Estimated by a model fitted to DFT

surrogate HSE06 gives Re on Al's site next to a vacancy of Al in θ-Al2O3 (C2/m) (remark: shallow levels aren't counted) a transition level above valence band (+1/0) of 0.81 eV.
ML-HSE06 predicts that a complex of one Sn atom in place of a host Hf atom and substitutional Re on the Hf site at nearest-neighbour separation in monoclinic HfO2 (remark: shallow levels aren't counted) has a location of ε(-3/-4) above the valence band edge of 5.53 eV.
ML-HSE06 predicts that Li at a La site next to Re substituting for Al in rhombohedral LaAlO3 (R-3c) (remark: shallow levels aren't counted) has a transition level above valence band (-1/-2) of 4.44 eV.